Calculated results with some random noise added

1. α-quartz O2Si (#154), (Ga_Si + Hf_Si) complex: approximate HSE (remark: Ga_Si–Hf_Si(+1) has rearranged away from the named sites; the host may rearrange around Ga_Si–Hf_Si(+1)) binding energy E_b (energy cost of separating the pair) for (Ga_Si–Hf_Si)• from Ga_Si• + Hf_Si× 0.89 eV
2. C (#227), (Ge_C + C_i) complex: approximate HSE binding energy E_b (energy cost of separating the pair) for (Ge_C–C_i)× from Ge_C× + C_i× 1.38 eV
3. wurtzite AlN (#186), (Ca_Al + Zr_Al) complex: approximate HSE (−1/0) charge transition level above the VBM 6.01 eV
4. baddeleyite-type HfO2, (Lu_Hf + V_O) complex: approximate HSE binding energy E_b (energy cost of separating the pair) for (Lu_Hf–V_O)′ from Lu_Hf′ + V_O× -0.13 eV
5. β-Ga2O3, (S_O + Si_Ga) complex: approximate HSE (+1/+3) charge transition level above the VBM 1.06 eV
6. A-type La2O3, (Zr_La + O_i) complex: approximate HSE (−1/+1) charge transition level above the VBM 1.8 eV
7. diamond cubic Si, (B_Si + B_Si) complex: approximate HSE binding energy E_b (energy cost of separating the pair) for (B_Si–B_Si)× from B_Si′ + B_Si′ + 2 h⁺ -0.44 eV
8. CuAu-type As2GaIn, (Be_Ga + Si_Ga) complex, an ordered alloy: approximate HSE (remark: Be_Ga–Si_Ga(0) can rearrange into a lower defect) binding energy E_b (energy cost of separating the pair) for E_F = E_v + E_g/2 0.09 eV
9. O2Ti (#141), Na_i diffusion, anatase, charge state +1: approximate r²SCAN energy barrier for three-dimensional migration 0.13 eV
10. beta-N4Si3 (#176), (V_Si + O_i) complex: approximate HSE (remark: v_Si–O_i(+2) can rearrange into a lower defect; v_Si–O_i can rearrange into a lower defect) (+2/+3) charge transition level above the VBM -0.01 eV
11. wurtzite GaN (#186), (Li_Ga + Mn_Ga) complex: approximate HSE (−3/−2) charge transition level below the CBM 0.2 eV
12. monoclinic O2Zr, (Ge_Zr + N_O) complex: approximate HSE binding energy E_b (energy cost of separating the pair) for (Ge_Zr–N_O)• from Ge_Zr× + N_O• 1.57 eV